Approximate values from a learned model:

crystal & symmetry & system & theory & remark & result \\
\hline
GaAlN2 & I-42d & interstitial Na & an ML model of the study of a defect (r2SCAN, against HSE06's band edges) & further charges may be stable & defect's formation energy in mid-gap, under the growth that favours it 4.60 eV \\
La₉Sb₄P₂Pd₃ & Cm & - & ML-r2SCAN+rVV10 & - & energy of formation -1.32 eV per atom \\
SrGa4Te7 & Pmn21 & - & ML-DFT-r2SCAN & - & electronic permittivity 7.97 \\
ordered In₀.₅Ga₀.₅As & R3m & interstitial Ga (Gaᵢ) diffusion, ion charge: 3, path: the easiest & ML-r2SCAN+rVV10 on a learned potential's paths & - & migration barrier 0.93 eV \\
Al₂O₃ with a crystalline Mo₃Pd overlayer & - & - & ML-DFT-r2SCAN & a learned potential made the glass; this method failed a lab check & effective work function 4.36 eV \\
LaCaPd & P6̄2m & - & ML-DFT-r2SCAN & - & resistivity at 300 K 102 μΩ cm \\
RbKTeO₃ & P3̄ & - & ML-HSE06, on the structure from r2SCAN+U & - & electronic permittivity 2.65 \\
film of orthorhombic YGe (001) on tetragonal Sr₃Ti₂O₇ (001) & - & - & ML-r2SCAN+rVV10 & this method failed a lab check & work of separation 1.11 J/m² \\
Ca₅Ge₂P₆ & Pbam & Li at an interstitial site & an ML model of the study of a defect (r2SCAN+rVV10, against HSE06's band edges) & further charges may be stable & defect's formation energy in mid-gap, under the growth that favours it 0.67 eV \\
In₂₄NbV₇O₅₆ & Fmm2 & - & ML-DFT-r2SCAN & - & bulk modulus 152 GPa \\
Na3Li2S15 & Amm2 & - & ML-r2SCAN and r2SCAN+rVV10 & - & static permittivity 7.0 \\
Sr4Zr2ZnNiO12 & P-1 & - & ML-r2SCAN+U and HSE06 & - & static permittivity 31.7 \\
CoSnP2Pd8 & R-3m & (0001) surface & ML-DFT-PBEsol & - & surface energy 1.33 J/m² \\
GeSe2 & P21/c & Al on Ge's site & ML-r2SCAN+rVV10 with HSE06 band edges & further charges may be stable & transition level above valence band (0/-1) 0.64 eV \\
TiVO₄(NO₃) & P2₁/c & Ti vacancy diffusion, ion charge: 1, path: the easiest & ML-r2SCAN on a learned potential's paths & - & migration barrier 2.06 eV \\
amorphous As77Sc23 oxide & - & - & an ML model of a learned potential & - & density 3.57 g/cm³ \\
MgIn₂S₄ & P3̄m1 & - & ML-DFT-HSE06 & - & predicted band gap 1.83 eV \\
Ni (111)/MgCO₃ (101̄4) & - & - & ML-r2SCAN+rVV10 with HSE06 band edges & - & electron barrier 2.74 eV \\
I4/mmm KrF2(112) on P-4m2 CdZnTe2(100) [zincblende (110)] & - & - & ML-r2SCAN+rVV10 with HSE06 band edges & - & valence offset (film less substrate) -2.99 eV \\
Li₄TaH₉ & Cc & - & ML-DFT-HSE06 & - & predicted band gap 4.41 eV \\
SrFeP₂O₇ & P2₁/c & - & ML-DFT-HSE06 & - & electronic permittivity 2.74 \\
ScPd₅Ag₄ & P4/mmm & - & ML-DFT-r2SCAN & - & shear modulus 43.1 GPa \\
tetragonal Hf₃Te₂ (001)/monoclinic Te₂O₅ (001) & - & - & ML-r2SCAN+rVV10 with HSE06 band edges & this method failed a lab check & electron barrier 0.32 eV \\
K₂MgGaGe₂ & P4̄m2 & - & ML-DFT-PBEsol & - & predicted band gap 0.00 eV \\